Estimates, from a fitted model

For each compound: ML-estimated highest phonon frequency [cm⁻¹]; ML-estimated Young's modulus [GPa]; ML-estimated formation enthalpy [eV/atom]
In12Ir4Ce is 213 115 -0.37
DySTaO6 is 1141 113 -2.74
Cd3Cl4 is 260 24.1 -1.14
TaCu3S3.4Se0.6 is 419 63 -0.70
PrNi2SbO6 is 706 189 -2.08
SnTe2F12 is 681 29.4 -2.23
Cu4PbS3 is 309 52 -0.29
WPbS4 is 489 38.0 -0.50
Rb2SnBr4 is 138 16.2 -1.50
Cs0.92Rb0.08Tl0.9Cl3 is 277 19.1 -1.53
CsAuS5 is 473 20.6 -0.38
Cu3FeGa8Ca2O18 is 769 149 -2.09
Ag9Ge2Bi3S13 is 382 39.2 -0.27
Bi3ClO8 is 1021 57 -0.74
MgSm2O4 is 622 195 -3.57
Pmn21 CsNiPO4·H2O is 2460 57 -1.86